compound  symmetry  method  result
Fe₁₀N₅PdPt₃V₆  P3m1, #156  ML-r²SCAN, from the Fermi surface  average unscreened plasma frequency 2.30 eV
Nb2SiAu  I4/mmm  ML-r2SCAN  intraband plasma frequency 4.82 eV
Mg₂Zn  Ibam, #72  ML-r2SCAN  intraband plasma frequency 6.61 eV
AuIn₄Pd₅  P4/mmm, #123  ML-r2SCAN  intraband plasma frequency 6.87 eV